* LaN₆ in P6₃/mmc, #194: ML-r2SCAN stiffness matrix element C11 94 GPa
* ErNbP in P4/nmm, #129: ML-r2SCAN stiffness matrix element C11 191 GPa
* Ba₂PrRuO₆ in C2/m, #12: ML-r2SCAN stiffness matrix element C11 231 GPa
* Ta₃RuAl₂C in P-62m, #189: ML-r2SCAN stiffness matrix element C11 386 GPa
* MgNi₇In₃ in I4₁/amd, #141: ML-r2SCAN stiffness matrix element C11 204 GPa
* Zr₁₂V₆Cr₂Te₆Rh in Cccm, #66: ML-r2SCAN stiffness matrix element C11 173 GPa
* Mn₅V₄Si₁₂Sn₃ in P-4m2, #115: ML-r2SCAN stiffness matrix element C11 276 GPa
* YTiMnGe₂ in I-4m2, #119: ML-r2SCAN stiffness matrix element C11 152 GPa
* MgHf₉In₂ in P4/mmm, #123: ML-r2SCAN stiffness matrix element C11 150 GPa
* SrCu₆Ni₂ in P4/mmm, #123: ML-r2SCAN stiffness matrix element C11 183 GPa
* Sn₃Cd in P6₃/mmc, #194: ML-r2SCAN stiffness matrix element C11 69 GPa
* Cd₄AuSi in C2/m, #12: ML-r2SCAN stiffness matrix element C11 89 GPa
* K₂Y₂BeSe₅ in P2₁2₁2₁, #19: ML-r2SCAN stiffness matrix element C11 74 GPa
* BaCa₃Ge₁₂Se₁₆ in Pm, #6: ML-r²SCAN+rVV10 stiffness matrix element C11 73 GPa
* Y₃Hf₃NbN₈ in C2/m, #12: ML-r2SCAN stiffness matrix element C11 425 GPa
* CdZnO₂ in Cm, #8: ML-r2SCAN stiffness matrix element C11 169 GPa